At the ML-r²SCAN+U+rVV10 level, Tl3Na3FeCl8 in C2/m, no. 12 shows a heat of formation of -1.52 eV per atom.